# Properties predicted by machine learning for real and hypothetical materials (not simulated directly)

| crystal | space group | functional | remark | predicted derivative of the smallest direct gap with respect to ln V [eV] |
|---|---|---|---|---|
| triclinic BaAgS$_2$O$_8$ | P$\bar{1}$, #2 | ML-r²SCAN | - | 0.08 |
| triclinic C$_{14}$Zn$_{32}$Gd$_2$O$_{28}$ | P$\bar{1}$, #2 | ML-r2SCAN+rVV10 | - | -0.79 |
| tetragonal NbGaSO$_6$ | P4$_2$nm, #102 | ML-r2SCAN+U | - | -0.68 |
| tetragonal CaSr$_2$S$_3$ | P$\bar{4}$, #81 | ML-r2SCAN+rVV10 | - | 2.09 |
| orthorhombic Mo$_3$Nd$_2$O$_{12}$ | Pbcn, #60 | ML-r²SCAN | 4f levels left out | -1.30 |
| rhombohedral TiCs$_2$TeO$_6$ | R3, #146 | ML-r²SCAN | - | -1.98 |
| rhombohedral AlSiTe | R$\bar{3}$m, #166 | ML-r2SCAN+rVV10 | - | 1.74 |
| orthorhombic Pt$_2$BaSrO$_6$ | Cmcm, #63 | ML-r²SCAN | - | -1.06 |
| Li6Zn3(AlO3)4 | P-1 | ML-r²SCAN | - | -3.68 |
| monoclinic TiYBa$_2$F$_{14}$ | Pm, #6 | ML-r²SCAN | - | 0.43 |
| NaCa4(BO3)3 | Ama2 | ML-r²SCAN | - | -6.38 |
| triclinic YSmBaO$_4$ | P$\bar{1}$, #2 | ML-r²SCAN | 4f levels left out | -0.80 |
| Ti2V(AsO4)3 | R-3c | ML-r2SCAN+U | - | 0.95 |
| monoclinic CsAlBP$_2$O$_9$H | P2$_1$/c, #14 | ML-r²SCAN | - | -5.68 |
| monoclinic SrNbP$_2$O$_8$ | C2/m, #12 | ML-r²SCAN | - | 0.40 |
| cubic BiAuF$_6$ | Fm$\bar{3}$m, #225 | ML-r²SCAN | - | 1.54 |
| rhombohedral MnRb$_4$Cl$_6$ | R$\bar{3}$c, #167 | ML-r2SCAN+U+rVV10 | - | -2.29 |
| rhombohedral Cu$_2$Te$_8$As$_8$Se$_{17}$ | R3, #146 | ML-r2SCAN+rVV10 | - | 1.46 |
| tetragonal TaCu$_2$NdSr$_2$O$_8$ | I4/mcm, #140 | ML-r²SCAN | 4f levels left out | -0.19 |
| hexagonal Zn$_3$LaP$_3$ | P6$_3$/mmc, #194 | ML-r²SCAN | - | 0.63 |
| BaAgNbS4 | P21/m | ML-r2SCAN+rVV10 | - | 1.36 |
| rhombohedral LaNaSe$_2$ | R$\bar{3}$m, #166 | ML-r2SCAN+rVV10 | - | 1.76 |
| Cd4OCl6 | P63mc | ML-r2SCAN+rVV10 | - | -2.14 |
| tetragonal MgRb$_2$P$_2$O$_7$ | P4$_2$/mnm, #136 | ML-r²SCAN | - | -4.56 |